ML estimates for materials that may not exist (not simulated directly)

We ran ML-r²SCAN+rVV10 with HSE06 band edges on monolayer GaTe on Nb2CS2 (remark: this method failed a lab check) and found that its barrier height ΦBn is 1.74 eV.